crystal & space group & case & method & remark & result \\
\hline
BaZrZn$_{4}$ intermetallic & P6/mmm, hexagonal & - & ML-r2SCAN & - & shear modulus 34.2 GPa \\
PaB$_{2}$ (protactinium boride) & Cmc2$_{1}$, orthorhombic & (100)-oriented surface & ML-r2SCAN & - & surface energy 2.65 J/m2 \\
amorphous Y58Ta42 oxynitride with 66% N & - & - & ML-r2SCAN & a learned potential made the glass & static dielectric constant 23.1 \\
Lu$_{2}$Hf$_{2}$O$_{7}$ in contact with GaN & - & - & ML-r2SCAN with hybrid band edges & a learned potential made the glass; this method failed a lab check & electron barrier 1.71 eV \\
In0.125Al0.625Ga0.25N/Al0.125Ga0.875N on GaN(0001) & - & - & ML-HSE06+SOC & this method failed a lab check & electron barrier from the first layer into the second -0.18 eV \\
Ba6Bi19Pt4Se & C2/m & (001) surface & ML-RPBE & - & adsorption energy of O by RPBE 0.34 eV \\
Ce2Sc12Te9N8 & Cm & - & ML-r2SCANh & - & formation energy -1.84 eV/atom \\
Li$_{2}$La$_{2}$IrO$_{8}$ (lithium lanthanum iridium oxide) & R$\bar{3}$c, rhombohedral & - & ML-r2SCAN & without LO-TO splitting & highest zone-center phonon frequency 741 cm-1 \\
BaMg$_{4}$P$_{2}$ (barium magnesium phosphide) & R$\bar{3}$m, rhombohedral & (12$\bar{3}$2)-oriented surface & ML-r2SCAN & - & work function 2.83 eV \\
Hf$_{7}$Nb$_{12}$Ga$_{3}$Fe$_{14}$Si$_{15}$ & Cm, monoclinic & - & ML-r2SCAN & - & phonon-limited resistivity at 300 K 108 μΩ cm \\
Ca$_{2}$N/H-terminated diamond(100) Schottky contact & - & - & ML-r2SCAN & - & interface energy 0.72 J/m² \\
NaLa$_{2}$ReO$_{6}$ (sodium lanthanum rhenium oxide) & P2$_{1}$/c, monoclinic & - & ML-r2SCAN & without LO-TO splitting & highest zone-center phonon frequency 710 cm-1 \\